Machine-learning estimates for possibly hypothetical materials (not simulated directly).

[ML-HSEsol] monoclinic Cs5LiPb3I12 (P2/m): predicted Eg = 3.14 eV
[ML-GW (G0W0@r2SCAN)] triclinic Sr2Zr2Si4HN9 (P-1): predicted Eg = 3.81 eV
[ML-DFT-HSE06] monoclinic Li2KI3 (Cc): predicted Eg = 5.16 eV
[ML-DFT-HSE06] Tl3AgCr4O14 (C2/c): predicted Eg = 2.82 eV
[ML-DFT-HSE06] CaSnSiS4 (P21/m): predicted Eg = 2.65 eV
[ML-DFT-HSE06] tetragonal K2Mg2Se2S (I4/mmm): predicted Eg = 3.16 eV
[ML-GW (G0W0@r2SCAN)] monoclinic LiP3H2 (Cc): predicted Eg = 3.28 eV
[ML-DFT-HSE06] cubic BaAcBiGeO6 (F-43m): predicted Eg = 3.31 eV
[ML-DFT-HSE06] tetragonal Rb2Cr3O9(SeO3) (P-4c2): predicted Eg = 3.82 eV
[ML-DFT-HSE06] orthorhombic DyO(NO3) (Aem2) (remark: 4f levels left out): predicted Eg = 4.66 eV
[ML-DFT-HSE06] monoclinic Mo2Cr3C2 (C2/m): predicted Eg = 0.00 eV
[ML-DFT-HSE06] triclinic CsK5Rb3P3 (P-1): predicted Eg = 0.84 eV
[ML-DFT-HSE06] cubic CuSr2(AsO4)2 (F-43m): predicted Eg = 3.83 eV
[ML-DFT-HSE06] cubic Li3LuN2 (Ia-3): predicted Eg = 3.21 eV
[ML-DFT-HSE06] rhombohedral CeMn3MoCl3F10 (R3m): predicted Eg = 3.49 eV
[ML-DFT-HSE06] triclinic Li3AsO4·8H2O (P1): predicted Eg = 6.48 eV
[ML-G0W0 with spin-orbit coupling] trigonal Ga2SiAg2Se9S6 (P3): predicted Eg = 2.05 eV
[ML-GW (G0W0@HSE06)] triclinic Rb4MnGa3O8(OH)4 (P1): predicted Eg = 4.01 eV
[ML-DFT-HSE06] triclinic Cs5Ag3I2Br3Cl3 (P-1): predicted Eg = 3.84 eV
[ML-DFT-HSE06] Zn2IrCuSn2 (I-42d): predicted Eg = 0.00 eV
[ML-DFT-HSE06] triclinic C14H16N8O4Pt (P-1): predicted Eg = 3.34 eV
[ML-DFT-HSE06] triclinic MnY4O7 (P1): predicted Eg = 3.71 eV
[ML-DFT-HSE06] CdAlAsSe (Pmn21): predicted Eg = 2.00 eV
[ML-DFT-HSE06] orthorhombic NaP4N7 (Pmn2_1): predicted Eg = 5.65 eV